Estimates for ideal, clean interfaces

NiS(022̄1) [R3m]/PtAl(110) [P2₁3] by surrogate r2SCAN+rVV10 → W_sep 1.9 J/m^2
BaMoO₃(100) [Pm3̄m]/Mg₃NF₃(100) [Pm3̄m] by surrogate r2SCAN+rVV10 (remark: this method failed a lab check: work of separation) → W_sep 3.2 J/m^2
film of CuZn(110) on Na₂O(111) by surrogate r2SCAN+rVV10 (remark: this method failed a lab check: a work of adhesion's change between two substrates) → W_sep 0.7 J/m^2
MoC(101̄0) [P6̄m2]/AuZn(100) [Pm3̄m] by surrogate r2SCAN+rVV10 → W_sep 3 J/m^2
NbB(001) [Cmcm]/TiSi₂(001) [Cmcm] by surrogate r2SCAN+rVV10 → W_sep 3.3 J/m^2
LuPO₄(100) [I4₁/amd]/Ag₂GeS₃(010) [Cmc2₁] by surrogate r2SCAN+rVV10 → W_sep 0.3 J/m^2
Au(111) [Fm3̄m]/Nb₃Se₄(101̄0) [P6₃/m] by surrogate r2SCAN+rVV10 → W_sep 1.5 J/m^2
IrF₃(011̄2) [R3̄c]/BaWO₄(101) [I4₁/a] by surrogate r2SCAN+rVV10 → W_sep 0.5 J/m^2